## As2Cs4PdS8 (space group P-1, triclinic)
ML-r2SCAN and r2SCAN+rVV10 results
static permittivity: 6.8

## H4SeY2 (space group R-3m, rhombohedral)
ML-r2SCAN and r2SCAN+rVV10 results
static permittivity: 15.1

## Gd2O7W2 (space group I4_1/a, tetragonal)
ML-r2SCAN+U and HSE06 results
static permittivity: 25.8

## Sr9Mg3B16O36 (space group P-1)
ML-r2SCAN0 results
static permittivity: 7.3

## Be2GeN4Si (space group I-4, tetragonal)
ML-r2SCAN results
static permittivity: 8.6

## B2Se4Zn (space group Cccm, orthorhombic)
ML-r2SCAN and r2SCAN+rVV10 results
static permittivity: 9.1

## CS2 (space group P2_1/c, monoclinic)
ML-r2SCAN and r2SCAN+rVV10 results
static permittivity: 4.38

## BaGeO4Sr (space group P2_12_12_1, orthorhombic)
ML-r2SCAN results
static permittivity: 14.3